Estimates, from a fitted model

Each compound, then its ML-estimated volume per atom V₀ [Å³ per atom]
K2Li6MnP2O8 is 11.90
SrAgP3O9 is 13.52
AlBe2O5 is 8.53
ordered Sr0.25Ca0.75O is 14.65
BaPrZn0.1Co1.9O6 is 11.84
LiGdSe2 is 23.7
CsH5Br2O6F4 is 14.03
Cs3InFeP3 is 32.9
Gd12C6I17 is 31.4
Cd2H6Os is 9.61
H10S2I5N2O4F6 is 16.24
LuBi2 is 28.7
CaSnF6 is 17.77
Tb2Fe2O is 17.16
Fdd2 ReSe2I12 is 40.3
CeRh3Pb2 is 19.85
Y3Te4 is 31.0
K2Li4ZnSi2O8 is 11.73
K2CuH4O4 is 11.68
In3Cr2H9O7N3 is 9.19
Ba2Gd0.75Eu0.25Cu3O7 is 13.51
Ba2CoO3 is 17.85
CuRhSeF is 14.88
KSe18V14O40 is 14.72